* ordered PaSb₀.₅As₀.₅(0001) surface (R3̄m): ML-r2SCAN+rVV10 surface energy 1.70 J m-2
* SrAcAlS4 (C2): ML-r2SCAN+rVV10 average electron effective mass 0.66 m0